Approximate values from a learned model for possibly hypothetical materials:

Mo$_2$GaC(0001) on a Mg$_3$Sb$_2$(0001) substrate by ML-r2SCAN+rVV10 with HSE06 band edges (remark: this method failed a lab check) → electron barrier -0.31 eV
NbSi [P2$_1$3] by ML-r²SCAN → resistivity at 300 K 22.6 μΩ cm
V$_7$N$_5$Pd$_4$ [P4mm] by ML-r²SCAN → energy of formation -0.87 eV per atom
Re(0001)/ML ZrNCl by ML-r2SCAN+rVV10 with HSE06 band edges (remark: this method failed a lab check) → electron barrier 0.08 eV
Re$_3$B/c-BN(001) Schottky junction by ML-r2SCAN with HSE06 band edges (remark: this method failed a lab check) → electron barrier 3.17 eV
CrC2 [P6/mmm] by ML-r2SCAN, quasi-harmonic to first order → mean linear thermal expansion at 300 K by r2SCAN 6.6 10⁻⁶/K
a-CaHfO$_3$–InP interface by ML-r2SCAN with hybrid band edges (remark: a learned potential made the glass; this method failed a lab check) → electron barrier 2.65 eV
Cu2MnGeSe4 [Pmn21], Se migration by the vacancy mechanism, charge: -2, path: the easiest by ML-HSE06 on a learned potential's paths → migration barrier 0.96 eV
amorphous SiKPO$_x$ (Si:K:P = 73:20:7) by ML-r2SCAN+rVV10 (remark: a learned potential made the glass) → density 2.24 g/cm³
amorphous Pr0.6Si0.4O1.7 on 4H-SiC by ML-r2SCAN with hybrid band edges (remark: a learned potential made the glass; this method failed a lab check; 4f levels left out) → electron barrier 1.37 eV
V$_4$Sb$_5$ [P6$_3$/mmc] by ML-GGA-PBEsol → bulk modulus 105 GPa
GaP/Sn on GaAs(001) by ML-HSE06+SOC (remark: this method failed a lab check) → hole barrier from the first layer into the second -0.87 eV
SiSnGeO6 [C2/c] by ML-r2SCAN+rVV10 → shear modulus 142 GPa
FrSb$_2$ [C2/m] by ML-r2SCAN+rVV10 (remark: without LO-TO splitting) → top optical phonon 175 cm⁻¹
amorphous Si-Mg-Sc-O-N (cation ratio Si:Mg:Sc = 48:38:14, N/(N+O) = 0.36) by an ML model of a learned potential → density 2.96 g/cm³
silver chromium thiophosphate [P2/c], neutral missing S atom (v$_{\mathrm{S}}$), in the sulfur-rich limit by ML-r2SCANh → defect formation energy 1.26 eV
RbCuGeSe3 [Cc], Cu vacancy by ML-r2SCAN with HSE06 band edges (remark: further charges may be stable) → transition level above valence band (0/-1) 0.22 eV
amorphous Sb–Te (64 at.% Sb and 36 at.% Te) by ML-r2SCAN+rVV10 (remark: a learned potential made the glass) → formation energy 0.06 eV/atom
CdPb$_3$I$_4$Br$_4$ [P321] by ML-HSE → predicted band gap 3.15 eV
amorphous Sr53Al34N13 oxide by ML-r2SCAN+rVV10 (remark: a learned potential made the glass) → Young's modulus 68 GPa
Ti3Rh5 on AlN(0001) by ML-r²SCAN → interface energy 2.34 J/m²
β-Al0.5In0.5GaO3/β-Ga2O3 on β-Al0.5Ga1.5O3(001) by an ML model of a dielectric-dependent hybrid+SOC (remark: this method failed a lab check) → hole barrier from the first layer into the second 0.28 eV
Pt$_3$Sn(111) bonded to corundum-structured Al$_2$O$_3$(01−12) by ML-r2SCAN+rVV10 with HSE06 band edges → electron barrier 4.56 eV
C10H18CdN4O8 [C2/m] by ML-r²SCAN → electronic permittivity 2.54
Ta(110) on Ta2O5(100) (B-type pentoxide structure) by ML-r2SCAN+rVV10 with HSE06 band edges → electron barrier 0.91 eV
amorphous Al28As11Se41Te20 by ML-r2SCAN+rVV10 (remark: a learned potential made the glass) → Young's modulus 27.4 GPa
Pt(111) bonded to ScB$_2$(10−11) by ML-r2SCAN+rVV10 (remark: this method failed a lab check) → work of separation 4.44 J/m²
P6/mmm YSi2(10-10) on F-43m InP(110) by ML-r2SCAN+rVV10 with HSE06 band edges (remark: this method failed a lab check) → electron barrier 0.30 eV
Sr$_5$SiSnO$_9$ [P-1], missing Si atom (v$_{\mathrm{Si}}$) by ML-HSE (remark: further charges may be stable) → transition level above valence band (0/-1) 2.04 eV
Ti$_2$PdTe$_2$ (2L) by ML-r2SCAN+rVV10 (remark: this method failed a lab check) → work of separation 0.384 J/m²
SrZnF4 [Cmc21] by ML-r2SCAN+rVV10 → static permittivity 11.5
Fe$_9$Cu [R-3m], (11-20) surface by ML-r²SCAN → work function 4.79 eV